compound & space group & functional & vibrational contribution to the free energy at 200 K [meV atom⁻¹] \\
\hline
F4 Ni1 Rb2 & Pnma, no. 62 & ML-r2SCAN & 13.7 \\
Ge2 Lu1 O6 P1 & C2/c, no. 15 & ML-r2SCAN+U & 59.7 \\